Estimates, from a fitted model

# ML-estimated Debye θ [K]; ML-estimated average atomic volume [Å^3]; ML-estimated formation energy [eV/atom]; ML-estimated compression modulus [GPa]; ML-estimated melting temperature [kelvins]
TlNi4Pd: 293, 13.27, -0.03, 158, 1359
Sc0.8Y0.2Mg2VN4: 617, 12.36, -1.31, 123, 1963
Ce2Lu5Cr2Sn6Ir2: 216, 22.9, -0.72, 89, 1635
LuPt3Si: 245, 16.51, -1.07, 178, 1878
Ta0.94Hf0.06: 259, 18.39, -0.03, 198, 3050
V9CoSnMo10Rh: 401, 14.73, -0.17, 220, 1828
Gd5Si6Pd4: 298, 19.13, -1.01, 107, 1829
Pd2Cu4O [Fd-3m]: 276, 12.39, -0.32, 158, 1274
K0.4Rb2.6Sb2Pd3: 147, 30.9, -0.49, 25.7, 1010
V0.84Ta0.16: 322, 14.49, -0.06, 165, 2028
La2Te5: 195, 31.7, -1.31, 48.3, 1488
ErPbTl2: 123, 26.3, -0.31, 50, 1020
Fe1.89Ni0.54Mn0.36Pd0.21P [I-4]: 380, 12.04, -0.40, 168, 1280
Nb0.9Hf0.1: 243, 18.48, -0.04, 164, 2483
Mn1.13S0.1Sb0.9: 247, 20.0, -0.24, 45.8, 1146
SrPd2Ga9: 267, 18.36, -0.44, 80, 894
Bi1.89Pb0.11Pd: 153, 24.6, -0.23, 69, 780
Fe3Sb4: 273, 19.00, -0.07, 76, 1117
Li0.88Nb3O0.59N3.41: 465, 10.79, -1.36, 228, 2166
Sr2CuTe0.48W0.52O6: 392, 12.49, -2.34, 132, 1810
MgSb: 248, 27.2, -0.37, 42.1, 999
Ga0.85Al0.15 [Cmcm]: 265, 18.45, -0.02, 61, 399
Eu3B4Ir4: 268, 16.08, -0.68, 155, 1880
Ba0.89As9P3Ir4: 325, 18.36, -0.59, 142, 1603